{"formula": "Cu5SbMoPt3", "sg": "I4/mmm, No. 139", "xc": "ML-r2SCAN, quasi-harmonic to first order", "mean linear thermal expansion at 300 K by r2SCAN [10⁻⁶/K]": 12.7}
{"formula": "a-Ta2O5–La2O3 (74 mol% Ta2O5, 26 mol% La2O3)", "xc": "ML-r2SCAN+rVV10", "remark": "a learned potential made the glass", "Young's modulus [GPa]": 86}